Estimates, from a fitted model

# ML-estimated melting temperature [K]; ML-estimated bulk modulus [GPa]; ML-estimated highest phonon frequency [cm⁻¹]; ML-estimated formation enthalpy [eV/atom]
Fe-Pb compound FePb, 1152 58 206 0.16
lead iodide (PbI4) (P2_1/c), 505 11 154 -0.32
Ag0.9Sn0.1, 989 90 148 -0.03
gadolinium oxide (GdO), 2836 150 293 -3.13
europium bromide (EuBr3) (P6_3/m), 883 25 180 -2.04
Au-Y compound Au2Y, 1808 110 168 -0.81
copper sulfide (Cu2S5), 747 52 493 -0.11
Ag-Ir compound Ag17Ir12, 1524 180 201 0.23
Cu-Bi compound Cu3Bi2, 807 71 202 0.07
EuHSe2, 1037 41 914 -1.27
Sc-In compound ScIn, 1607 67 201 -0.54
Rb2Sn, 842 13 141 -0.29
PbBr4, 394 11 225 -0.56
manganese aluminum gallium sulfide (MnAlGaS4), 1450 49 427 -1.12
Sn2SbS2F3, 740 25 442 -1.46
potassium lanthanum bromide (K3LaBr6), 895 14 182 -2.14
HfCl5, 582 11 406 -1.89
cesium praseodymium iodide (Cs3PrI6), 950 10 130 -1.75
Eu-Ni compound Eu2Ni, 877 26 154 -0.18
Al6TeS12, 1144 24 536 -1.03
cesium calcium iodide (CsCaI3), 925 13 177 -1.87
TbMg2TiFeO7, 1832 160 736 -3.03
Ba-In compound BaIn2, 1182 33 136 -0.50
cobalt oxide (Co2O), 1550 160 467 -0.69